Machine-learning estimates for real and hypothetical materials:

K<sub>4</sub>NiAs<sub>2</sub> [R-3m], (0001) surface plane, from the bulk band edges
functional: ML-r2SCAN+rVV10
ionization energy: 2.17 eV

Nd<sub>3</sub>MnGaS<sub>7</sub> [P6<sub>3</sub>], (11-20) surface plane, from the bulk band edges
functional: ML-HSE06
remark: 4f levels left out
ionization energy: 4.50 eV

C<sub>5</sub>H<sub>7</sub>N<sub>3</sub>OS [P-1], (010) surface plane, from the bulk band edges
functional: ML-r²SCAN
ionization energy: 5.62 eV

Ag<sub>2</sub>As<sub>2</sub>O<sub>7</sub> [C2/c], (100) surface plane, from the bulk band edges
functional: ML-HSE06
ionization energy: 8.19 eV

Na<sub>4</sub>CdOF<sub>4</sub> [P4<sub>2</sub>/m], (103) surface plane, from the bulk band edges
functional: ML-HSE06
ionization energy: 4.84 eV

CaMgCdP2 [P3m1], (0001) surface, from the bulk band edges
functional: ML-HSE06
ionization energy: 4.07 eV

Cu2SO3 [P21/c], (010) surface, from the bulk band edges
functional: ML-HSE06
ionization energy: 5.89 eV

La2O3 [C2/m], (100) surface, from the bulk band edges
functional: ML-HSE06
ionization energy: 5.57 eV

SrGa<sub>4</sub>O<sub>7</sub> [P6<sub>3</sub>/m], (10-11) surface plane, from the bulk band edges
functional: ML-r²SCAN
ionization energy: 6.82 eV

La<sub>2</sub>SeO<sub>6</sub> [I4<sub>1</sub>/acd], (116) surface plane, from the bulk band edges
functional: ML-r²SCAN
ionization energy: 6.56 eV

Cd<sub>6</sub>OS<sub>5</sub> [P-4m2], (100) surface plane, from the bulk band edges
functional: ML-HSE06
ionization energy: 6.67 eV

C<sub>16</sub>H<sub>11</sub>N<sub>2</sub>OP [P-1], (20-1) surface plane, from the bulk band edges
functional: ML-HSE06
ionization energy: 6.11 eV

Be4ZnPbAu2O10 [P-1], (210) surface, from the bulk band edges
functional: ML-HSE06
ionization energy: 7.67 eV

K2Nb(LaO3)2·4H2O [P21/c], (100) surface, from the bulk band edges
functional: ML-HSE06
ionization energy: 4.91 eV

SrMgH4 [Cmcm], (111) surface, from the bulk band edges
functional: ML-HSE06
ionization energy: 5.16 eV

MgZn2Se3 [Imm2], (010) surface, from the bulk band edges
functional: ML-HSE06
ionization energy: 6.59 eV

ScBiS<sub>3</sub> [Pnma], (100) surface plane, from the bulk band edges
functional: ML-r2SCAN+rVV10
ionization energy: 6.05 eV

Rb<sub>4</sub>MgZnPb<sub>2</sub>F<sub>12</sub> [Fm-3m], (111) surface plane, from the bulk band edges
functional: ML-HSE06
ionization energy: 6.13 eV

Mg<sub>2</sub>SiSe<sub>4</sub> [I-4], (102) surface plane, from the bulk band edges
functional: ML-r2SCAN+rVV10
ionization energy: 6.63 eV

CoP<sub>2</sub>O<sub>6</sub> (cobalt metaphosphate) [P-31m], (10-11) surface plane, from the bulk band edges
functional: ML-r2SCAN+U
ionization energy: 8.40 eV

SrCa<sub>2</sub>P<sub>2</sub> [P-3m1], (10-11) surface plane, from the bulk band edges
functional: ML-HSE06
ionization energy: 3.60 eV

BaLaInTiO<sub>6</sub> [R3], (10-17) surface plane, from the bulk band edges
functional: ML-r²SCAN
ionization energy: 6.08 eV

KGaAs<sub>4</sub> [Pnma], (101) surface plane, from the bulk band edges
functional: ML-HSE06
ionization energy: 3.72 eV

SrSb<sub>2</sub>O<sub>6</sub> (strontium metaantimonate) [P-31m], (10-10) surface plane, from the bulk band edges
functional: ML-HSE06
ionization energy: 8.18 eV